Estimates, from a fitted model

# ML-estimated Debye temperature [K]; ML-estimated coefficient of thermal conductivity [W/(m K)]; ML-estimated volume modulus [GPa]
LaCu₀.₉₇Sb₁.₂₅S₀.₇₅: 266, 14, 80
rhombohedral PtNiCa₃O₆ (R3̄c, No. 167): 427, 2.3, 140
Sn₁₂Nb₄Pr: 259, 6.3, 90
RhIn₂: 267, 31, 110
BiMgHo: 217, 4.0, 54
Bi₁.₉₁Pb₀.₀₉Pd: 152, 15, 68
hexagonal ScP₃Si₂ (P6₃/m, No. 176): 437, 8, 57
Fe₂Be₃Si₆O₁₈: 686, 6.9, 140